Output of a DFT surrogate for possibly hypothetical materials (not calculations)

[ML-r²SCAN] tetragonal NiCo3Fe4 [P4/mmm]: Poisson's ratio σ = 0.281
[ML-r2SCAN+U] orthorhombic Mn4Fe10O21 [Pnma]: Poisson's ratio σ = 0.319
[ML-r²SCAN] hexagonal Th2Mn12P7 [P-6]: Poisson's ratio σ = 0.181
[ML-r²SCAN] hexagonal Ba3Al3(BO3)5 [P6_3mc]: Poisson's ratio σ = 0.287
[ML-r²SCAN] hexagonal Co2Si [P6_3/mmc]: Poisson's ratio σ = 0.308
[ML-r²SCAN] Ba3ZnIn4Ag5Ru2 [I-4m2]: Poisson's ratio σ = 0.362
[ML-r²SCAN] cubic ScGaO3 [Pm-3m]: Poisson's ratio σ = 0.312
[ML-r²SCAN] tetragonal Sc4Nb8Co3Ag9 [P4/mmm]: Poisson's ratio σ = 0.334
[ML-r²SCAN] cubic Mg4Pd7Ga6 [Im-3m]: Poisson's ratio σ = 0.325
[ML-r²SCAN] MgCoRh2 [Fm-3m]: Poisson's ratio σ = 0.301
[ML-r²SCAN] orthorhombic DyRhB2 [Pnma]: Poisson's ratio σ = 0.263
[ML-r²SCAN] hexagonal Ti6CoTe2 [P-62m]: Poisson's ratio σ = 0.272